Machine-learning estimates, not calculations

At the ML-estimated r2SCAN+rVV10 level, LaZn(100)/Ti2AlC(0001) shows a work of interfacial separation of 3.35 J m-2.

At the ML-estimated r2SCAN+rVV10 level, Ir4Si5(001)/tantalum diantimonide (001) shows a work of interfacial separation of 3.03 J m-2.